Estimates for ideal, clean interfaces

| Crystal | Functional | Remark | Result |
|---|---|---|---|
| P6/mmm AlB2(0001) on R-3m RbSmO2(0001) | ML-predicted r2SCAN+rVV10 | this method failed a lab check: work of separation | work of separation per unit area 0.5 J/m^2 |
| cubic ErAuSn(110) on monoclinic HgCdO2(100) | ML-predicted r2SCAN+rVV10 | - | work of separation per unit area 2.5 J/m^2 |
| Ir(111) on LiF(001) (rock salt structure) | ML-predicted r2SCAN+rVV10 | this method failed a lab check: a work of adhesion's change between two substrates | interface separation energy 0.5 J/m^2 |
| tetragonal AgYTe2(101) on rhombohedral Cs2O(0001) | ML-predicted r2SCAN+rVV10 | - | work of separation per unit area 0.3 J/m^2 |
| WC-type MoP(10-11) on tetragonal ZnF2(110) | ML-predicted r2SCAN+rVV10 | this method failed a lab check: work of separation | work of separation per unit area 1 J/m^2 |
| cubic BaS(100) on wurtz-stannite Cu2MgSiS4(010) | ML-predicted r2SCAN+rVV10 | - | work of separation per unit area 0.5 J/m^2 |
| cubic MgAu(100) on tetragonal Fe2B(211) | ML-predicted r2SCAN+rVV10 | - | work of separation per unit area 2.8 J/m^2 |
| hexagonal NiSb(0001) on hexagonal CuS(0001) | ML-predicted r2SCAN+rVV10 | - | work of separation per unit area 3 J/m^2 |